1. melt-quenched amorphous In–Zn–Hf–O (18.5 at.% In, 11.7 at.% Zn, 10.1 at.% Hf and 59.7 at.% O): ML-r2SCAN (remark: a learned potential made the glass) static relative permittivity εr 17
2. melt-quenched amorphous Si–B–Al–La–O–N (22.5 at.% Si, 9.5 at.% B, 6.3 at.% Al, 1.2 at.% La, 41.2 at.% O and 19.4 at.% N): ML-r2SCAN (remark: a learned potential made the glass) static relative permittivity εr 6.2
3. amorphous Si72Sr28 oxide: ML-r2SCAN (remark: a learned potential made the glass) static relative permittivity εr 6.7
4. melt-quenched amorphous Ta–Y–La–O (21.6 at.% Ta, 6.6 at.% Y, 3.1 at.% La and 68.7 at.% O): ML-r2SCAN (remark: a learned potential made the glass) static relative permittivity εr 19